Ti8Sr4SeC3 (P-3m1); ML-r²SCAN; free-carrier plasma frequency 2.1 eV
tetragonal CaAg$_2$P$_2$ (I4/mmm); ML-r²SCAN; free-carrier plasma frequency 3.0 eV
monoclinic Ca$_2$Co$_2$GaSn$_3$ (Cm); ML-r²SCAN; free-carrier plasma frequency 2.8 eV
cubic BaPdIn (P2$_1$3); ML-r²SCAN; free-carrier plasma frequency 3.0 eV
monoclinic La$_4$Pd$_3$Bi$_8$ (Cm); ML-r2SCAN+rVV10; free-carrier plasma frequency 2.9 eV
monoclinic Nb$_3$Mo$_2$C (P2/m); ML-r²SCAN; free-carrier plasma frequency 4.9 eV
Ag2Sb (P4/nmm); ML-r²SCAN; free-carrier plasma frequency 6.1 eV
Sc6Pd5Al (Cmmm); ML-r²SCAN; free-carrier plasma frequency 4.5 eV
rhombohedral Th$_5$V$_4$Ag$_2$SbTe$_{12}$ (R$\bar{3}$m); ML-r2SCAN+rVV10; free-carrier plasma frequency 1.4 eV
monoclinic CoAuLa$_4$ (C2/m); ML-r2SCAN+rVV10; free-carrier plasma frequency 2.8 eV
orthorhombic Hf$_9$Ti$_4$GaN$_{13}$ (Cmmm); ML-r²SCAN; free-carrier plasma frequency 4.6 eV
La2PdAu2 (P4/mbm); ML-r²SCAN; free-carrier plasma frequency 3.7 eV
Mn3SnN (Pm-3m); ML-r²SCAN; free-carrier plasma frequency 3.1 eV
trigonal LiMg$_3$Rh$_2$ (P$\bar{3}$m1); ML-r²SCAN; free-carrier plasma frequency 5.1 eV
Hf3VMo (C2/m); ML-r²SCAN; free-carrier plasma frequency 2.3 eV
orthorhombic HfTi$_2$Mo (Immm); ML-r²SCAN; free-carrier plasma frequency 4.2 eV